| crystal | theory | density [g/cm3] |
|---|---|---|
| a-Al₁₃.₈Ta₁₂.₁Si₇.₇O₆₆.₄ | an ML model of a learned potential | 4.44 |
| GaAsSb amorphous alloy (atomic ratio Ga:As:Sb = 64:29:7) | an ML model of a learned potential | 4.93 |
| a-Ti₂₀.₄Ta₈.₆Si₂.₉O₆₈.₁ | an ML model of a learned potential | 4.90 |
| amorphous Sb80Y20 oxynitride with 19% N | an ML model of a learned potential | 5.12 |
| amorphous Si69Al22La9 oxide | an ML model of a learned potential | 2.68 |
| a-Al₁₆.₄Mg₁₅.₅Sc₁₁.₂O₅₆.₉ | an ML model of a learned potential | 3.20 |
| a-Si–Al–Ti–O–N (23.3 at.% Si, 11.5 at.% Al, 3.4 at.% Ti, 43.9 at.% O and 17.9 at.% N) | an ML model of a learned potential | 2.73 |
| amorphous Si44Al30Sc15Sr11 oxide | an ML model of a learned potential | 2.88 |
| a-Y₂₀.₃Si₁₃Ta₂.₉O₆₃.₈ | an ML model of a learned potential | 4.56 |
| amorphous Ge17S14Se69 | an ML model of a learned potential | 3.69 |
| a-GaGeAsTeS (atomic ratio Ga:Ge:As:Te:S = 13:10:24:5:48) | an ML model of a learned potential | 3.54 |
| a-Si₂₀.₈La₁₂.₅Y₂.₅O₆₄.₂ | an ML model of a learned potential | 4.05 |
| a-GeAsTeSeS (atomic ratio Ge:As:Te:Se:S = 10:20:18:46:6) | an ML model of a learned potential | 4.35 |
| a-Al–Ga–Ta–O–N (24.1 at.% Al, 12.5 at.% Ga, 3.6 at.% Ta, 51.4 at.% O and 8.4 at.% N) | an ML model of a learned potential | 4.06 |
| a-Al₂₅.₄Si₉Sr₄.₇O₆₀.₉ | an ML model of a learned potential | 2.95 |
| a-GeS (atomic ratio Ge:S = 24:76) | an ML model of a learned potential | 2.27 |